Estimated by a model fitted to DFT

bixbyite In2O3, Cu_In-N_O complex by surrogate HSE06 → association energy for Cu_In(0) + N_O(+3) → Cu_In–N_O(+3) 3.45 eV
Hf0.5Zr0.5O2 in hafnia's polar orthorhombic form, with Hf and Zr in alternate (001) planes, complex of Al substituting for Zr and Zn on the Hf sublattice at nearest-neighbour separation by surrogate HSE06 → binding energy (positive if they attract) (Fermi level at mid-gap) 0 eV
wurtzite GaN, 1NN complex of Fe at an interstitial site with Zn on the Ga sublattice by ML-predicted HSE06 → pair binding energy at total charge 0 0.87 eV
diamond-cubic Ge, vacancy of Ge next to interstitial Na by ML-predicted HSE06 → pair binding energy at total charge 0 0.72 eV
zinc-blende GaP, F_P-F_P complex by ML-estimated HSE06 → energy lowering upon pairing, F_P(+2) + F_P(+2) → F_P–F_P(+4) -0.68 eV
zinc-blende AlAs [F-43m], single As vacancy in the first coordination shell of Br on the As sublattice by ML-predicted HSE06 → binding energy for all-neutral constituents 1.29 eV
hafnon (HfSiO4), Ge_Hf-Y_Si complex by ML-estimated HSE06 → equilibrium binding energy at mid-gap 0.83 eV
α-Al2O3, F on O's site next to Mo on Al's site by estimated HSE06 → E_B (neutral) 2.7 eV
zinc-blende GaAs, F_As-As_i complex by surrogate HSE06 → binding energy of the -1 complex 2.08 eV
monoclinic ZrO2 [P21/c], complex of one Ga atom in place of a host Zr atom and an interstitial C atom at nearest-neighbour separation by ML-HSE06 → binding energy with pair and constituents neutral 3.67 eV
zinc-blende GaSb [F-43m], nearest-neighbor pair of Zn at a Ga site and Li on the Ga site by surrogate HSE06 → binding energy (positive if they attract) (Li_Ga(-2) + Zn_Ga(-1) + h⁺ → Li_Ga–Zn_Ga(-2)) -0.21 eV
3C-SiC [F-43m], Ga on the C sublattice and an interstitial H atom on neighbouring sites by estimated HSE06 → reaction energy gain for Ga_C(0) + H_i(+1) → Ga_C–H_i(+1) 0.9 eV